Estimates, from a fitted model

# ML-estimated elastic constant C13 [GPa]; ML-estimated highest phonon frequency [cm⁻¹]; ML-estimated volume per atom [Å^3]; ML-estimated enthalpy of formation [eV per atom]; ML-estimated melting point T_m [K]
Be0.9Co0.1: 33 790 8.19 -0.12 1700
Ir3Y: 130 240 17.31 -0.56 2200
BV2: 130 676 10.61 -0.60 2500
B2NdPd3: 120 604 13.96 -0.58 1700